Properties predicted by machine learning for possibly hypothetical materials (not first-principles results)

Ir(111) on Ta3N5(110) (pseudobrookite structure) / ML-r2SCAN+rVV10 with HSE06 band edges / n-type Schottky barrier: 0.78 eV
SnNd2O5 (10-1) surface [C2/c], from the bulk band edges / ML-HSE06 (remark: 4f levels left out) / valence band maximum below the vacuum level: 7.09 eV
Al–Hf–Y–Zr–O glass (17.6 at.% Al, 7.5 at.% Hf, 7.5 at.% Y, 4.9 at.% Zr and 62.5 at.% O) / ML-r2SCAN+rVV10 (remark: a learned potential made the glass) / formation energy relative to the pure elements: -3.54 eV atom⁻¹
Ru2SmLa [Fm-3m] / ML-r2SCAN (remark: 4f levels left out) / predicted band-gap energy: 0.00 eV
amorphous Si71Mo25Al4 oxide / ML-r2SCAN (remark: a learned potential made the glass) / predicted gap with tail states: 3.31 eV
HfCr2ScN6 [R3] / ML-r2SCAN / intraband plasma frequency: 1.47 eV
P-3m1 SrMg2As2(0001) on I-43m Li3NbO4(100) / ML-r2SCAN+rVV10 with HSE06 band edges / barrier height for holes going from SrMg2As2 to Li3NbO4: 3.97 eV
Ti3TeICl6 [R-3] / ML-r2SCAN+U+rVV10 / hole mass: 5.7 m₀
SnZn2Sc3 (130) surface [Cmmm] / ML-RPBE / hydrogen adsorption energy calculated with the RPBE functional: -0.82 eV
In3AlY8N12 [Pnma] / ML-r2SCAN+rVV10 / bulk modulus B_0: 156 GPa
RhKP2O7 [P2_1/c] / ML-HSE06 / predicted band-gap energy: 3.80 eV
Ca5V3O12I [P63/m], at 300 K / ML-r2SCAN / κ_lat without phonon-isotope scattering: 1.02 W/(m·K)